Surrogate-model predictions

surrogate r2SCAN+rVV10 predicts that tetragonal CuAl₂(101) covered by hexagonal NbSe₂(0001) has a work of interfacial separation of 1.19 J m⁻². surrogate r2SCAN+rVV10 predicts that rhombohedral RbTmO₂(101̄4) covered by γ-Sr₂GeSe₄(010) has a work of interfacial separation of 0.64 J m⁻². surrogate r2SCAN+rVV10 predicts that C-type Ho₂O₃(110) covered by cubic LaRh₂(110) (remark: this method failed a lab check: work of separation) has a work of interfacial separation of 1.85 J m⁻². surrogate r2SCAN+rVV10 gives cubic AlP(110) covered by tetragonal SnO(001) a work of interfacial separation of 0.55 J m⁻².